Machine-learning estimates, not calculations

Crystal  Method  Remark  Work of separation (WoS) [J/m^2]
YNi2(100) (Fd-3m)/K3AuO(110) (Pm-3m) stack  ML-predicted r2SCAN+rVV10  this method failed a lab check: work of separation  1.69
ScPt3(110) (Pm-3m)/TiIr3(100) (Pm-3m) stack  ML-predicted r2SCAN+rVV10  -  4.99
F-43m AlP(110) on P63/mmc LiO(11-20)  ML-predicted r2SCAN+rVV10  -  1.57
LiGa(110) (Fd-3m)/ZnCl2(010) (Pna2_1) stack  ML-predicted r2SCAN+rVV10  this method failed a lab check: work of separation  1.04
Ni3P(110) (I-4)/AgI(100) (F-43m) stack  ML-predicted r2SCAN+rVV10  this method failed a lab check: work of separation  0.89
TiIr3(111) (Pm-3m)/GaN(0001)B (P6_3mc) stack  ML-predicted r2SCAN+rVV10  this method failed a lab check: work of separation  2.9
LaTe(100) (Fm-3m)/NdCd(111) (Pm-3m) stack  ML-predicted r2SCAN+rVV10  -  1.2
Pd(111) (Fm-3m)/TiGe2(111) (Fddd) stack  ML-predicted r2SCAN+rVV10  -  3.5
AuZn(100) (Pm-3m)/BaTiO3(100) (Amm2) stack  ML-predicted r2SCAN+rVV10  this method failed a lab check: work of separation  1.33
P-3m1 CaZn2As2(10-11) on Ima2 Ca2Al2O5(110)  ML-predicted r2SCAN+rVV10  -  1.08
ZnRh2O4(110) (Fd-3m)/TiPtSn(110) (F-43m) stack  ML-predicted r2SCAN+rVV10  -  3.97
AgCl(100) (Fm-3m)/La2O2S(01-11) (P-3m1) stack  ML-predicted r2SCAN+rVV10  -  0.91
La(111) (Fm-3m)/Ag(111) (Fm-3m) stack  ML-predicted r2SCAN+rVV10  -  2.02
HoRh(110) (Pm-3m)/CoPt(001) (P4/mmm) stack  ML-predicted r2SCAN+rVV10  -  3.98
ZrO2(100) (P4_2/nmc)/NdAlO3(10-14) (R-3c) stack  ML-predicted r2SCAN+rVV10  -  2.14
YH2(111) (Fm-3m)/Cu2CdSiTe4(001) (I-42m) stack  ML-predicted r2SCAN+rVV10  this method failed a lab check: work of separation  0.85
Au(111) (Fm-3m)/Ni3Ge(111) (Pm-3m) stack  ML-predicted r2SCAN+rVV10  -  2.78
LiGa(111) (Fd-3m)/YPt3(111) (Pm-3m) stack  ML-predicted r2SCAN+rVV10  -  2.05
Cu2SnTe3(121) (Imm2)/Re(0001) (P6_3/mmc) stack  ML-predicted r2SCAN+rVV10  -  2.24
Fm-3m Al(100) on I-42m Cu2CdSnS4(001)  ML-predicted r2SCAN+rVV10  this method failed a lab check: work of separation  1.02
Pt3Ge(101) (I4/mcm)/ScRh3(100) (Pm-3m) stack  ML-predicted r2SCAN+rVV10  -  3.97
Nb5Si3(101) (I4/mcm)/MgTi2O5(001) (Cmcm) stack  ML-predicted r2SCAN+rVV10  this method failed a lab check: work of separation  2.26
Tc(10-10) (P6_3/mmc)/CdP2(100) (Pna2_1) stack  ML-predicted r2SCAN+rVV10  this method failed a lab check: work of separation  2.15
P63/mmc Ti2GaC(0001) on P21/c Co2Al9(101)  ML-predicted r2SCAN+rVV10  -  4.14